compound  space group  functional  result
Pr24Mg7Mo intermetallic  P42/mnm  ML-r2SCAN  Drude plasma frequency 1.56 eV
barium magnesium palladium antimonide Ba2MgPd4Sb3  P-4m2  ML-r2SCAN  Drude plasma frequency 3.62 eV
Ta4Ni2O  Fd-3m  ML-r2SCAN  Drude plasma frequency 1.97 eV
Ca2Mg3Sn3  Pmmm  ML-r2SCAN  Drude plasma frequency 4.88 eV
Sc3ZrCu2 intermetallic  P4/mmm  ML-r²SCAN+rVV10, from the Fermi surface  mean free-carrier plasma frequency ωpl 3.71 eV
LaAgSn5Te7  P4/nmm  ML-r²SCAN+rVV10  Drude plasma frequency 1.54 eV
Ca3LaSc2Al6Cu12  Pmmm  ML-r2SCAN  Drude plasma frequency 4.12 eV
Al2Zn3Si3Pt2  C2  ML-r2SCAN  Drude plasma frequency 4.41 eV
YMnRu  Imma  ML-r2SCAN  Drude plasma frequency 3.31 eV
Sr3Cu  C2/m  ML-r2SCAN  r2SCAN plasma frequency 2.63 eV
Ca2AuP2In2  R-3m  ML-r2SCAN  Drude plasma frequency 3.00 eV
La10Y2Sc2InPt  R-3m  ML-r2SCAN  Drude plasma frequency 2.19 eV
cobalt iron boride Co2FeB2  P4/mbm  ML-r2SCAN  Drude plasma frequency 3.93 eV
Y3ZnCo2Ge4Rh3  P21/m  ML-r2SCAN  Drude plasma frequency 2.59 eV
hafnium vanadium nitride HfV4N2  R-3c  ML-r2SCAN  Drude plasma frequency 3.11 eV
Ca2Au6GeSb  C2/m  ML-r2SCAN  Drude plasma frequency 4.07 eV